Estimates from a network trained on simulations for materials that may not exist.

Cu₂CoSiO₄ (space group Pmn2₁)
functional: ML-r2SCAN+U
effective hole mass: 5.4 mₑ

Cs₂Bi₂US₆ (space group C2/m)
functional: ML-r2SCAN+rVV10
effective hole mass: 16.9 mₑ